ML-r2SCAN with HSE06's shift gives amorphous Si0.88Al0.09P0.03OxNy (N/(N+O) = 0.46) (remark: a learned potential made the glass; this method failed a lab check) a predicted Tauc band gap of 5.26 eV. ML-r2SCAN with HSE06's shift gives amorphous Si14Se65S21 (remark: a learned potential made the glass; this method failed a lab check) a predicted Tauc band gap of 1.73 eV. ML-r2SCAN with HSE06's shift predicts that amorphous Ti0.72Hf0.28OxNy (N/(N+O) = 0.5) (remark: a learned potential made the glass; this method failed a lab check) has a predicted Tauc band gap of 2.95 eV. ML-r2SCAN with HSE06's shift predicts that amorphous Y0.38Lu0.28Hf0.24Zr0.1O1.67 (remark: a learned potential made the glass; this method failed a lab check) has a predicted Tauc band gap of 5.34 eV. ML-r2SCAN with HSE06's shift gives amorphous Ga0.84Pb0.16O1.42 (remark: a learned potential made the glass; this method failed a lab check) a predicted Tauc band gap of 3.44 eV. ML-r2SCAN with HSE06's shift predicts that amorphous Sn0.63In0.23Al0.14O1.815 (remark: a learned potential made the glass; this method failed a lab check) has a predicted Tauc band gap of 2.38 eV. ML-r2SCAN with HSE06's shift predicts that amorphous Al0.97Ta0.03O1.53 (remark: a learned potential made the glass; this method failed a lab check) has a predicted Tauc band gap of 5.57 eV. ML-r2SCAN with HSE06's shift predicts that amorphous Hf48Y20Al17La15 oxynitride with 12% N (remark: a learned potential made the glass; this method failed a lab check) has a predicted Tauc band gap of 4.28 eV. ML-r2SCAN with HSE06's shift gives amorphous P33Sb35Te32 (remark: a learned potential made the glass; this method failed a lab check) a predicted Tauc band gap of 0.53 eV. ML-r2SCAN with HSE06's shift gives 62HfO$_2$–17Na$_2$O–21.1GeO$_2$ glass (mol%) (remark: a learned potential made the glass; this method failed a lab check) a predicted Tauc band gap of 5.30 eV. ML-r2SCAN with HSE06's shift gives amorphous As9Se79Si12 (remark: a learned potential made the glass; this method failed a lab check) a predicted Tauc band gap of 1.66 eV. ML-r2SCAN with HSE06's shift gives amorphous Al60La40 oxide (remark: a learned potential made the glass; this method failed a lab check) a predicted Tauc band gap of 5.84 eV. ML-r2SCAN with HSE06's shift predicts that amorphous La79Al21 oxide (remark: a learned potential made the glass; this method failed a lab check) has a predicted Tauc band gap of 5.14 eV. ML-r2SCAN with HSE06's shift predicts that amorphous Hf0.61Zr0.31Al0.08O1.96 (remark: a learned potential made the glass; this method failed a lab check) has a predicted Tauc band gap of 5.30 eV. ML-r2SCAN with HSE06's shift gives amorphous Hf0.8Y0.15Al0.05OxNy (N/(N+O) = 0.16) (remark: a learned potential made the glass; this method failed a lab check) a predicted Tauc band gap of 4.10 eV. ML-r2SCAN with HSE06's shift gives amorphous Si0.64Ca0.36OxNy (N/(N+O) = 0.4) (remark: a learned potential made the glass; this method failed a lab check) a predicted Tauc band gap of 5.16 eV.